Estimates, from a fitted model

For each compound: ML-estimated formation enthalpy [eV/atom]; ML-estimated average atomic volume [Å³]
ThHg is -0.38 27
Nb5Pu3 is -0.04 20
PuMo2O8 is -2.41 15.9
UGa4 is -0.35 19.2
ThZn is -0.28 25
N2USe4 is -0.44 24
SrPu0.92Y0.08O2.975 is -3.47 15.4
U2CrMoPdO12 is -2.46 15.5